Estimated by a model fitted to DFT

{"formula": "HfO2", "sg": "Pca2_1", "case": "K_i-Se_O associate", "xc": "estimated hybrid DFT (HSE06)", "binding energy for neutral defects (energy released on pairing) [eV]": 0.37}
{"formula": "θ-Al2O3", "case": "As_O-Ag_Al associate", "xc": "ML-hybrid DFT (HSE06)", "binding energy for EF at the VBM (energy released on pairing) [eV]": 3.82}
{"formula": "4H-SiC", "sg": "P63mc", "case": "B on Si's site next to Te on C's site", "xc": "surrogate hybrid DFT (HSE06)", "binding energy for B_Si′ + Te_C× ⇌ (B_Si-Te_C)′ (energy released on pairing) [eV]": 1.49}
{"formula": "diamond-cubic Ge", "case": "In_Ge-Al_Ge associate", "xc": "ML-hybrid DFT (HSE06)", "binding energy for neutral defects (energy released on pairing) [eV]": -0.12}
{"formula": "monoclinic ZrO2", "sg": "P21/c", "case": "Sb on Zr's site next to Sc on Zr's site", "xc": "surrogate hybrid DFT (HSE06)", "binding energy for Sb_Zr• + Sc_Zr′ ⇌ (Sb_Zr-Sc_Zr)× (energy released on pairing) [eV]": 0.28}
{"formula": "2H-MoS2", "sg": "P63/mmc", "case": "F on S's site next to Sc on Mo's site", "xc": "ML-estimated hybrid DFT (HSE06)", "binding energy for neutral defects (energy released on pairing) [eV]": 1.99}
{"formula": "zincite (ZnO)", "case": "Be_i-V_Zn associate", "xc": "estimated hybrid DFT (HSE06)", "binding energy for EF at the CBM (energy released on pairing) [eV]": 4.15}
{"formula": "wurtzite AlN", "sg": "P6_3mc", "case": "Sc_Al-Nb_Al associate", "xc": "estimated hybrid DFT (HSE06)", "binding energy for Nb_Al• + Sc_Al× ⇌ (Nb_Al-Sc_Al)• (energy released on pairing) [eV]": 0.21}
{"formula": "bixbyite Y2O3", "case": "W_Y-Si_Y associate", "xc": "estimated hybrid DFT (HSE06)", "binding energy for Si_Y′ + W_Y× ⇌ (Si_Y-W_Y)′ (energy released on pairing) [eV]": 1.08}
{"formula": "diamond cubic Si", "sg": "Fd-3m", "case": "Na_Si-Ga_Si associate", "xc": "estimated hybrid DFT (HSE06)", "binding energy for Ga_Si′ + Na_Si′ ⇌ (Ga_Si-Na_Si)′′ (energy released on pairing) [eV]": 0.2}
{"formula": "HfZrO4", "sg": "Pc", "case": "Be on Zr's site next to interstitial C, an ordered alloy", "xc": "estimated hybrid DFT (HSE06)", "binding energy for Be_Zr′′ + C_i•• ⇌ (Be_Zr-C_i)× (energy released on pairing) [eV]": 3.1}
{"formula": "h-BN", "sg": "P6_3/mmc", "case": "Li_B-C_N associate", "xc": "ML-hybrid DFT (HSE06)", "binding energy for C_N′ + Li_B′ ⇌ (C_N-Li_B)′′ (energy released on pairing) [eV]": 0}